# A fitted model's guesses for real and hypothetical materials

Crystal & Space group & System & Theory & Result \\
\hline
tetragonal SnCdP$_{2}$(001) surface & I$\bar{4}$2d, No. 122 & - & an ML model of the study of adsorption in HSE06 (starting from r2SCAN+rVV10's structures) & O adsorption energy (HSE06) 0.3 eV \\
vasilite (Pd$_{16}$S$_{7}$) & - & (110) surface plane & an ML model of the study of adsorption in HSE06 (starting from r2SCAN's structures) & C adsorption energy (HSE06) 2.9 eV \\
tetragonal ZnBi$_{3}$Mg$_{2}$(001) surface & P4/nmm, No. 129 & - & ML-DFT-r2SCAN & N adsorption energy (r2SCAN) 0.8 eV \\
tetragonal B$_{8}$Si(001) surface & I4/mmm, No. 139 & - & ML-RPBE & N adsorption energy (RPBE) -1.1 eV \\
orthorhombic TiY$_{2}$S$_{5}$(210) surface & Pnma, No. 62 & - & ML-DFT-r2SCAN & S adsorption energy (r2SCAN) 0.0 eV \\
SrSc4CeNb6O24 & P-1 & (010) surface & an ML model of the study of adsorption in HSE06+D4 (starting from r2SCAN's structures) & H adsorption energy (HSE06+D4) -1.1 eV \\
orthorhombic Cr$_{2}$ZnTi$_{4}$(010) surface & Cmcm, No. 63 & - & an ML model of the study of adsorption in HSE06 (starting from r2SCAN's structures) & Cl adsorption energy (HSE06) -2.7 eV \\
triclinic ZnTlCsB$_{2}$O$_{5}$(110) surface & P$\bar{1}$, No. 2 & - & an ML model of the study of adsorption in HSE06+D4 (starting from r2SCAN's structures) & CO adsorption energy (HSE06+D4) -0.2 eV \\
monoclinic Ag$_{5}$Ge$_{2}$(010) surface & C2/c, No. 15 & - & ML-RPBE & *CO adsorption energy ΔE from RPBE -0.1 eV \\
cubic AlZnMgY(110) surface & F$\bar{4}$3m, No. 216 & - & ML-RPBE & H adsorption energy (RPBE) -0.5 eV \\
NaCdSbS3 & C2/c & (110) surface & ML-RPBE & O adsorption energy (RPBE) 1.7 eV \\
V4ZnGaC2 & P-6m2 & (0001) surface & an ML model of the study of adsorption in HSE06+D4 (starting from r2SCAN's structures) & CH$_{3}$ adsorption energy (HSE06+D4) -0.6 eV \\